| compound | symmetry | method | estimated bandgap energy [eV] |
|---|---|---|---|
| Sc₁₃Ru₇FePt₆B | P1, No. 1 | ML-DFT (r2SCAN) | 0.00 |
| K₄Mg₂Np₃InGaO₁₆ | R3m, No. 160 | ML-DFT (r2SCAN) | 1.33 |